Estimates for ideal, clean interfaces

MnAs(101̄0)/InGa₃N₄(010) [wurtzite (11-20)]; estimated r²SCAN+rVV10 (remark: this method failed a lab check: work of separation); work of separation: 1.48 J/m²
V₃B₄(001)/OsP₂(101); estimated r²SCAN+rVV10 (remark: this method failed a lab check: work of separation); work of separation: 4.44 J/m²
BaAg₅(101̄0)/Zn₂SnO₄(010) [spinel (110)]; estimated r²SCAN+rVV10 (remark: this method failed a lab check: work of separation); work of separation: 2.43 J/m²
Cd(0001) on Sr-ended SrZrO3(010) (orthorhombic perovskite structure); estimated r²SCAN+rVV10 (remark: this method failed a lab check: a work of adhesion's change between two substrates); work of separation: 0.71 J/m²
Hf(0001)/CuMnAs(100); estimated r²SCAN+rVV10; work of separation: 3.37 J/m²
Ti₃B₄(001)/LaMg₂(110); estimated r²SCAN+rVV10; work of separation: 2.19 J/m²
BeTe(100)/BaO(100); estimated r²SCAN+rVV10; work of separation: 1.72 J/m²
TaTe₂(201̄)/V₃Si(111); estimated r²SCAN+rVV10; work of separation: 2.42 J/m²
V₃Ge(110)/In(001); estimated r²SCAN+rVV10; work of separation: 3.07 J/m²
Pm-3m RuAl(111) on P63mc Ru7B3(0001); estimated r²SCAN+rVV10; work of separation: 4.7 J/m²
Pt(110)/TiGa₃(001); estimated r²SCAN+rVV10; work of separation: 4.85 J/m²
HfTe₂(0001)/SrF₂(111); estimated r²SCAN+rVV10 (remark: this method failed a lab check: work of separation); work of separation: 0.28 J/m²
Cu₂SnTe₃(010)/CsICl₂(011̄2); estimated r²SCAN+rVV10 (remark: this method failed a lab check: work of separation); work of separation: 0.29 J/m²
YbHg(100)/Mo₃Te₄(101̄1); estimated r²SCAN+rVV10; work of separation: 2.28 J/m²
R-3m SrZrN2(10-14) on R-3m BaSiF6(11-20); estimated r²SCAN+rVV10; work of separation: 0.58 J/m²
Fd-3m LiZn(100) on C2/m CuAl(11-2); estimated r²SCAN+rVV10; work of separation: 2.09 J/m²
AlP(111)A/RbLaSe₂(0001); estimated r²SCAN+rVV10; work of separation: 0.21 J/m²
CuSe₂(010)/ZnP₂(001); estimated r²SCAN+rVV10 (remark: this method failed a lab check: work of separation); work of separation: 0.76 J/m²
P4/nmm LaOF(001) on Cmc21 Sr2Nb2O7(010); estimated r²SCAN+rVV10; work of separation: 0.91 J/m²
SrRuO₃(010)/Si₃Ge(210) [diamond structure (310)]; estimated r²SCAN+rVV10 (remark: this method failed a lab check: work of separation); work of separation: 2.59 J/m²
TaGe₂(101̄0)/TaS₃(102̄); estimated r²SCAN+rVV10; work of separation: 1.24 J/m²
Fm-3m Fe3Si(111) on P-3m1 MgBr2(0001); estimated r²SCAN+rVV10 (remark: this method failed a lab check: work of separation); work of separation: 0.35 J/m²
hexagonal Co(0001)/YI₃(0001); estimated r²SCAN+rVV10 (remark: this method failed a lab check: work of separation); work of separation: 0.39 J/m²
I4/mmm Mn2Au(001) on P4/nmm PrSF(001); estimated r²SCAN+rVV10 (remark: this method failed a lab check: work of separation); work of separation: 1.43 J/m²